## triclinic U2P10H12PbO13 in P1, No. 1
ML-r2SCAN+rVV10 shifted to the HSE06 gap results
direct absorption onset at α = 1 μm⁻¹: 2.5 eV

## monoclinic NaAuHfO3 in P2_1, No. 4
ML-r2SCAN shifted to the HSE06 gap results
direct absorption onset at α = 1 μm⁻¹: 3.8 eV

## trigonal Rb2GdScO4 in P-31m, No. 162
ML-r2SCAN+rVV10 shifted to the HSE06 gap results
direct absorption onset at α = 1 μm⁻¹: 5.1 eV

## triclinic PdPo7O16 in P1, No. 1
ML-r2SCAN shifted to the HSE06 gap results
direct absorption onset at α = 1 μm⁻¹: 2.5 eV

## monoclinic KRh(SO4)2 in C2/m, No. 12
ML-r2SCAN shifted to the HSE06 gap results
direct absorption onset at α = 1 μm⁻¹: 3.9 eV

## monoclinic lead thiosilicate (Pb2SiS4) in P2_1/m, No. 11
ML-r2SCAN shifted to the HSE06 gap results
direct absorption onset at α = 1 μm⁻¹: 3.0 eV

## C15H15Zr in P63/m
ML-r2SCAN+rVV10 shifted to the HSE06 gap results
direct absorption onset at α = 1 μm⁻¹: 2.3 eV

## monoclinic LiBaLuS3 in Cm, No. 8
ML-r2SCAN shifted to the HSE06 gap results
direct absorption onset at α = 1 μm⁻¹: 3.4 eV

## triclinic Ge24H37AuCl4O10 in P-1, No. 2
ML-r2SCAN+rVV10 shifted to the HSE06 gap results
direct absorption onset at α = 1 μm⁻¹: 3.2 eV

## monoclinic K3Fe3(PO4)4 in C2/c, No. 15
ML-r2SCAN+U shifted to the HSE06 gap results
direct absorption onset at α = 1 μm⁻¹: 3.8 eV

## tetragonal Na2Mg2Se3 in P4_32_12, No. 96
ML-r2SCAN shifted to the HSE06 gap results
direct absorption onset at α = 1 μm⁻¹: 3.3 eV

## gadolinium aluminum garnet (Gd3Al5O12)
ML-r2SCAN shifted to the HSE06 gap results
direct absorption onset at α = 1 μm⁻¹: 6.4 eV

## triclinic Ca4HfMoCO9 in P-1, No. 2
ML-r2SCAN shifted to the HSE06 gap results
direct absorption onset at α = 1 μm⁻¹: 2.2 eV

## tetragonal La3Lu2Bi5Se10O5 in P4/nmm, No. 129
ML-r2SCAN shifted to the HSE06 gap + spin-orbit coupling results
direct absorption onset at α = 1 μm⁻¹: 0.6 eV

## rhombohedral sodium hexachlorostannate (Na2SnCl6) in R-3, No. 148
ML-r2SCAN+rVV10 shifted to the HSE06 gap results
direct absorption onset at α = 1 μm⁻¹: 4.7 eV

## cubic ScNb3Bi2O12 in F-43m, No. 216
ML-r2SCAN shifted to the HSE06 gap + spin-orbit coupling results
direct absorption onset at α = 1 μm⁻¹: 3.6 eV

## Rb2CrS2(PS4) in C2/m
ML-r2SCAN+U shifted to the HSE06 gap results
direct absorption onset at α = 1 μm⁻¹: 2.6 eV

## CsLiOsH6 in Cm
ML-r2SCAN shifted to the HSE06 gap results
direct absorption onset at α = 1 μm⁻¹: 2.9 eV

## monoclinic ordered Cs0.6Rb0.4LiH6Cl in Cm, No. 8
ML-r2SCAN shifted to the HSE06 gap results
direct absorption onset at α = 1 μm⁻¹: 5.2 eV

## Sr3Ga2N4 in C2/c
ML-r2SCAN shifted to the HSE06 gap results
direct absorption onset at α = 1 μm⁻¹: 2.9 eV

## monoclinic C6H16Cl4CoN2 in C2/c, No. 15
ML-r2SCAN+rVV10 shifted to the HSE06 gap results
direct absorption onset at α = 1 μm⁻¹: 4.9 eV

## ScO(OH) in Pnma
ML-r2SCAN shifted to the HSE06 gap results
direct absorption onset at α = 1 μm⁻¹: 6.7 eV

## trigonal CaCd2Sb2 in P-3m1, No. 164
ML-r2SCAN+rVV10 shifted to the HSE06 gap results
direct absorption onset at α = 1 μm⁻¹: 1.1 eV

## C30H22N8O2 in P-1
ML-r2SCAN+rVV10 shifted to the HSE06 gap results
direct absorption onset at α = 1 μm⁻¹: 2.9 eV